Learned estimates of DFT results (not calculations):

When TiHf3Ca4O12 (space group P1) is calculated with ML-r2SCAN meta-GGA, the widest gap in the phonon density of states is 89 cm-1.

We ran ML-r2SCAN+rVV10 on GeTe2PPtAu (space group Cm) and found that its elastic tensor component C12 is 42 GPa.

When CrAg4Cu3 (space group I4/mmm) is calculated with ML-r2SCAN meta-GGA, the DFT+SOC formation energy is 0.14 eV atom⁻¹.

When CaYO5Nb (space group P-1) (300 K) is calculated with ML-r2SCAN meta-GGA, the coherence contribution to lattice thermal conductivity in percent is 22.7.

When CaFe4V2O12 (space group P63/mmc) is calculated with ML-r2SCAN+U shifted to the HSE06 gap, the long-wavelength limit of the optical refractive index n∞ is 2.16.

We ran ML-HSE06 hybrid DFT on CoSrClO6 (space group P312) and found that its predicted lowest direct bandgap including spin-orbit interaction is 3.92 eV.

When Ga2Ag4Hf3 (space group C2/m) is calculated with ML-r2SCAN meta-GGA, the interband contribution to ε2 at 1 eV is 27.9.

We ran ML-r2SCAN meta-GGA on Zn3CoY4 (space group Pmm2) and found that its Young modulus is 64 GPa.